Estimates, from a fitted model

CsSc3Cr2O8(OH)6    ML-estimated second-order elastic constant C12    40.6 GPa